Surrogate-model predictions

Task: estimate the surrogate r²SCAN+rVV10 result for cubic Laves phase NdMg2(110) on a body-centered cubic Ag3PO4(110) substrate (remark: this method failed a lab check: work of separation).
Answer: interface separation energy 3.34 J/m2

Q: What does surrogate r²SCAN+rVV10 give for cubic Co2MnSi(111) on a rhombohedral NaTmS2(0001) substrate (remark: this method failed a lab check: work of separation)?
A: The interface separation energy is 1.36 J/m2.

Q: What does surrogate r²SCAN+rVV10 give for cubic ZrC(100) on a hexagonal YB2(10-11) substrate?
A: The interface separation energy is 2.15 J/m2.

Q: What does surrogate r²SCAN+rVV10 give for Fm-3m NdTe(100) on Fm-3m ZrB12(100)?
A: The interface separation energy is 1.96 J/m2.

Q: What does surrogate r²SCAN+rVV10 give for Al(001) deposited on WSi2(101) (molybdenum disilicide type) (remark: this method has passed no lab check, and failed one on pairs that react)?
A: The work of interfacial separation per unit area is 2.66 J/m2.

Q: What does surrogate r²SCAN+rVV10 give for cubic RbI(100) on a tetragonal Cu2ZnSiTe4(001) substrate?
A: The interface separation energy is 0.27 J/m2.

Task: estimate the surrogate r²SCAN+rVV10 result for P-6m2 WC(10-11) on P-62m Pd2Si(11-21).
Answer: interface separation energy 3.35 J/m2

Task: estimate the surrogate r²SCAN+rVV10 result for I41/amd YSi2(103) on Fm-3m TiN(100).
Answer: interface separation energy 1.13 J/m2

Task: estimate the surrogate r²SCAN+rVV10 result for orthorhombic Nb2B3(010) on a cubic InAs(110) substrate (remark: this method failed a lab check: work of separation).
Answer: interface separation energy 2.58 J/m2

Task: estimate the surrogate r²SCAN+rVV10 result for tetragonal Mo2B(001) on an oP10-CrB4(101) substrate.
Answer: interface separation energy 5.39 J/m2

Task: estimate the surrogate r²SCAN+rVV10 result for cubic Nb3Ge(100) on an orthorhombic Hf3AlN(021) substrate.
Answer: interface separation energy 3.85 J/m2

Task: estimate the surrogate r²SCAN+rVV10 result for I4/mcm CsN3(112) on P63/mmc GaS(0001).
Answer: interface separation energy 0.22 J/m2

Q: What does surrogate r²SCAN+rVV10 give for I4/mcm Ni2B(110) on C2/m Nb6C5(110)?
A: The interface separation energy is 4.13 J/m2.

Q: What does surrogate r²SCAN+rVV10 give for I41/amd Mo2N(100) on Fd-3m C(111) (remark: this method failed a lab check: work of separation)?
A: The interface separation energy is 5.15 J/m2.

Q: What does surrogate r²SCAN+rVV10 give for monoclinic Cu2SiS3(010) on a cubic ZnSe2(110) substrate?
A: The interface separation energy is 0.64 J/m2.

Task: estimate the surrogate r²SCAN+rVV10 result for FeB-type TiB(001) on a monoclinic Ga4GeO8(001) substrate (remark: this method failed a lab check: work of separation).
Answer: interface separation energy 4.14 J/m2

Task: estimate the surrogate r²SCAN+rVV10 result for face-centered cubic Al(110) on a tetragonal V8N(100) substrate.
Answer: interface separation energy 3.87 J/m2

Task: estimate the surrogate r²SCAN+rVV10 result for hexagonal Tc(0001) on a rock-salt NbN(100) substrate.
Answer: interface separation energy 3.33 J/m2

Task: estimate the surrogate r²SCAN+rVV10 result for P4/mmm MnPt(110) on P6/mmm NbAu2(10-11).
Answer: interface separation energy 3.57 J/m2

Task: estimate the surrogate r²SCAN+rVV10 result for Pd(111) deposited on TiB(101) (FeB type) (remark: this method has passed no lab check, and failed one on pairs that react).
Answer: work of interfacial separation per unit area 4.09 J/m2

Task: estimate the surrogate r²SCAN+rVV10 result for orthorhombic Pd7Se4(110) on a tetragonal ZnGeP2(101) substrate (remark: this method failed a lab check: work of separation).
Answer: interface separation energy 1.77 J/m2

Q: What does surrogate r²SCAN+rVV10 give for tetragonal NbP(103) on an orthorhombic IrGe(001) substrate?
A: The interface separation energy is 2.17 J/m2.

Task: estimate the surrogate r²SCAN+rVV10 result for B32 LiGa(111) on a tetragonal CoGa3(111) substrate.
Answer: interface separation energy 1.54 J/m2

Q: What does surrogate r²SCAN+rVV10 give for Pm-3m BaMoO3(111) on P4132 Ta3Al2C(100)?
A: The interface separation energy is 3.17 J/m2.